Properties predicted by machine learning for known or invented materials (not first-principles results):

Compound & Space group & Case & Method & Remark & Result \\
\hline
Fe$_{2}$Ni$_{3}$Ca & C2/m, #12 & - & ML-DFT (r2SCAN) & - & predicted band gap 0.00 eV \\
amorphous Hf51In26Sn23 oxide & - & - & ML-r²SCAN+rVV10 & a learned potential made the glass & density 8.13 g/cm³ \\
Zn$_{4}$SiGeSb$_{10}$ & I-42m, #121 & - & ML-DFT (r2SCAN) & - & formation energy 0.00 eV/atom \\
Fe3B4P3S9 & P21/c & - & ML-G0W0 with spin-orbit coupling & - & predicted band gap 1.36 eV \\
P4/nmm LaOCl (001) on Im-3m Fe (110) & - & - & ML-r²SCAN+rVV10 & this method failed a lab check & work of separation 0.92 J/m² \\
PbSnO3/LaSc0.75In0.25O3 on KTa0.5Nb0.5O3(001) & - & - & an ML model of a dielectric-dependent hybrid + SOC & this method failed a lab check & electron barrier from the first layer into the second 2.89 eV \\
a-SiO$_{2}$/(Sn,Ce)O$_{x}$/a-HfO$_{2}$ (Sn:Ce = 75:25 in the interlayer) & - & - & ML-DFT (r2SCAN) & a learned potential made the glass; this method failed a lab check; the HfO2 is largely crystalline & threshold shift -0.168 V \\
Fm-3m Al (111)/Fm-3m SrF$_{2}$ (111) interface & - & - & ML-r²SCAN+rVV10 with HSE06 band edges & this method failed a lab check & electron barrier 2.34 eV \\
YSnF$_{7}$ & P-1, #2 & - & ML-r²SCAN0 & without LO-TO splitting & highest zone-center phonon 659 cm-1 \\
TaZrN & P4/nmm, #129 & - & ML-DFT (r2SCAN) & - & plasma energy in r2SCAN 5.22 eV \\
MnGeO$_{3}$ & Pmma, #51 & (201)-oriented surface, from the bulk band edges & ML-r²SCAN+U & - & ionization potential 5.50 eV \\
melt-quenched amorphous Sn$_{19}$Ge$_{39}$Te$_{17}$S$_{25}$ (at.%) & - & - & ML-r²SCAN+rVV10 & a learned potential made the glass & density 5.01 g/cm³ \\
melt-quenched amorphous Ta$_{2}$O$_{5}$–TiO$_{2}$–La$_{2}$O$_{3}$ (81.5 mol% Ta$_{2}$O$_{5}$, 14.8 mol% TiO$_{2}$, 3.7 mol% La$_{2}$O$_{3}$) & - & - & ML-DFT (r2SCAN) & a learned potential made the glass & static dielectric constant 19.9 \\
LaB$_{5}$O$_{8}$(OH)$_{2}$ & C2, #5 & - & ML-DFT (r2SCAN) & - & static dielectric constant 9.3 \\
CsPd$_{2}$P$_{2}$ & I4/mmm, #139 & (001)-oriented surface & ML-r²SCAN+rVV10 & - & work function 1.34 eV \\
Li$_{4}$SbPClO$_{6}$F & P1, #1 & - & ML-DFT (r2SCAN) & - & electron effective mass 0.78 m_e \\